Estimates, from a fitted model

For each compound: ML-estimated volume per atom [Å³]; ML-estimated shear modulus [GPa]; ML-estimated heat of formation [eV/at.]
Tm₂Be₂GeS₇ = 19.4, 35.1, -1.47
CsHg₂SBr₃ = 34, 6.8, -0.93
Ca₃Zn₉Ag₆Sn₂ = 19.0, 32.5, -0.27
Na₅Ge₃ = 26, 13.7, -0.19
Ba2PdN2Cl2 = 23, 20.9, -1.39
Tm₄Mn₅Si₆ (No. 36) = 16.7, 74, -0.65
KYTe₂ = 35, 18.6, -1.61
CoRhCaGe₀.₄Si₀.₆ = 16.3, 56, -0.63
Sr₂SmOsO₆ = 14.1, 59, -2.73
Sr3Rh(GaN)3 = 18.7, 42.3, -0.76
Lu2Te3MoO12 = 13.8, 35.5, -2.12
BaCrAs2O7 = 14.0, 30.1, -2.13
NbTeH₆C₂Cl₅ = 17.5, 5.9, -0.61
SrZn₂As₂H₈O₁₂ = 10.5, 23.5, -1.54
TbAsSe₂O₈ (No. 11) = 14.0, 31.4, -1.79
GeH₃Ru₃Cl₂O₂ = 14.7, 19.1, -0.79
K₄Mn₂PdCl₁₂ = 26, 8.7, -1.65
ErCoB4 = 9.5, 157, -0.65
CeMnGeS₂Cl₅ = 26, 12.9, -1.62
Tl2PdI4 = 39, 5.5, -0.49
KCS₂N₄ (No. 15) = 17.2, 7.3, 0.11
Cu₂Hg₇As₄I₆ (No. 205) = 29, 12.2, -0.21
Ga₃Br₇ = 32, 6.0, -1.05
Cs₂AlMoO₄F₃ = 17.9, 17.9, -2.81